Surrogate-model predictions

At the ML-predicted r²SCAN+rVV10 level, orthorhombic FeAl3Si2(110) on top of orthorhombic CaBr2(110) (remark: this method failed a lab check: work of separation) shows a work of separation W_sep of 0.45 J m⁻². According to ML-predicted r²SCAN+rVV10, tetragonal CuAu(110) on top of cubic LuRh2(111) has a work of separation W_sep of 3.42 J m⁻². At the ML-predicted r²SCAN+rVV10 level, the V-ended V2AlC(0001)–Al3Sc(111) interface (remark: this method has passed no lab check, and failed one on pairs that react) shows a work of separation W_sep of 3.92 J m⁻². At the ML-predicted r²SCAN+rVV10 level, P-6m2 WN(10-12) on P42/mnm MgF2(110) (remark: this method failed a lab check: work of separation) shows a work of separation W_sep of 0.92 J m⁻².